Estimated by a model fitted to DFT

| compound | symmetry | system | theory | activation energy for migration [eV] |
|---|---|---|---|---|
| GaP | F-43m | migration of interstitial arsenic, zinc-blende, charge +1 | surrogate HSE06 | 0.69 |